Estimated by a model fitted to DFT

* cubic ZnTe (110) covered by rhombohedral B₆As (10-11): ML-estimated r²SCAN+rVV10 work of separation 1.45 J/m²
* orthorhombic V₂MoO₈ (010) covered by tetragonal La₂BiO₂ (103): ML-estimated r²SCAN+rVV10 (remark: this method failed a lab check: work of separation) work of separation 1.94 J/m²
* rhombohedral Sb (0001) covered by tetragonal Zr₅Te₄ (100): ML-estimated r²SCAN+rVV10 work of separation 0.38 J/m²
* trigonal MgI₂ (0001) covered by orthorhombic Ag₂O₃ (010): ML-estimated r²SCAN+rVV10 work of separation 0.4 J/m²
* orthorhombic Ru₅Si₃ (010) covered by hexagonal Pt₂Si₃ (0001): ML-estimated r²SCAN+rVV10 work of separation 3.49 J/m²
* hexagonal Pd₂Si (0001) covered by orthorhombic Cu₂SnTe₃ (101): ML-estimated r²SCAN+rVV10 work of separation 1.54 J/m²
* monoclinic TiO (20-1) covered by cubic NbIr₃ (110): ML-estimated r²SCAN+rVV10 work of separation 4.15 J/m²
* Ti(0001) on Al-ended Ta2AlC(0001) (211 MAX structure): ML-estimated r²SCAN+rVV10 (remark: this method has passed no lab check, and failed one on pairs that react) work of separation 3.91 J/m²
* tetragonal Bi₂O₂Se (101) covered by hexagonal Ti₂GaN (10-10): ML-estimated r²SCAN+rVV10 (remark: this method failed a lab check: work of separation) work of separation 1.06 J/m²
* rhombohedral RbDyO₂ (10-14) covered by orthorhombic NaAlF₄ (010): ML-estimated r²SCAN+rVV10 work of separation 0.73 J/m²
* tetragonal Ta₂Si (211) covered by cubic Pt (110): ML-estimated r²SCAN+rVV10 work of separation 5.29 J/m²
* cubic CsF (100) covered by cubic Si (110): ML-estimated r²SCAN+rVV10 work of separation 0.29 J/m²